* GePtRhZn (space group No. 216): ML-DFT (r2SCAN) DOS at the Fermi level 0.586 per eV per atom